However they are worded, all statements below give machine-learned estimates of the named method's results, not calculations or measurements. Some random noise has been added.

If you need the association energy (> 0 is attractive) for neutral defects for Sb on Ge's site next to Sn on Si's site in zinc-blende SiGe (F-43m, an ordered alloy), ML-estimated HSE06 gives 0.5 eV.
Checked the ML-estimated r²SCAN relaxed separation work for the Ba(110)/Zr-terminated ZrB2(0001) boundary decorated with 4.8e14 boron atoms per square centimetre (remark: not checked against measurements) and got 2.13 J m⁻².
For the relaxed separation work (lower of the values for leaving the impurity on the film or on the substrate) for Al3Sc(111) on B-terminated VB2(0001) with 1.1e15 silicon atoms per square centimetre where the two meet (remark: this method has passed no lab check, and failed one on pairs that react), the ML-estimated r2SCAN+rVV10 value is about 1.8 J m⁻².
Within ML-estimated HSE06, the association energy (neutral defects, > 0 is attractive) for As on Si's site next to Re on Si's site in diamond cubic Si (Fd-3m) comes to about 1.28 eV.
For a defect pair of the H interstitial and a substitutional Zn impurity at the Ce site (H_i–Zn_Ce) in ceria (CeO2) (#225), the binding energy (positive if they attract) (between neutral defects) expected from ML-estimated HSE06 is about 3.6 eV.
Note on the Ag(001)/Mo2C(111) junction incorporating 6.1e14 atoms/cm² of titanium (remark: this method has passed no lab check, and failed one on pairs that react): relaxed adhesion energy (work per area to split the interface, minimized over which surface keeps the impurity) with ML-estimated r2SCAN+rVV10 is about 2.9 J m⁻².
In this work, the relaxed separation energy per unit area for Pd(001) on TiN(001) with 2.8 atoms of hydrogen per square nanometre where the two meet (remark: not checked against measurements) at the ML-estimated r²SCAN level is about 1.7 J m⁻².
With the ML-estimated HSE06 functional, the binding energy (positive if they attract) (between neutral defects) for interstitial vanadium next to interstitial Zn in zinc-blende SiGe (F-43m, an ordered alloy) works out to 0.94 eV.
Property: complex binding energy (neutral pair from neutral constituents, positive means attraction); system: Sb_Si-Mo_Si in Si-I; ML-estimated HSE06 value: about 1.6 eV.
ML-estimated r²SCAN puts the best-site segregation energy (interface minus semiconductor interior) for Zr0.9Al0.1O1.95 on Si(100) with substitutional antimony on the Si site at the interface (remark: an idealized interface; a learned potential made the glass) at about -0.5 eV.
ML-estimated r2SCAN+rVV10 impurity-modified work of separation for Au(001) on Y2SiO5(-111) with 9.2 atoms/nm² of chlorine trapped beneath the film (remark: this method failed a lab check: a work of adhesion's change between two substrates): about 1.1 J m⁻².
Method: ML-estimated r²SCAN; property: dopant segregation energy (positive if the dopant prefers the semiconductor interior to every interface site); structure: an interstitial lithium atom in the interfacial region of YGe/Si(110) (remark: an idealized interface); value: -0.60 eV.
ML-estimated r²SCAN | the TaC/Si(110) interface with a substitutional aluminum atom (remark: an idealized interface) | solute segregation energy (energy with the dopant at its preferred interface site less that with it in the semiconductor) | -1.5 eV
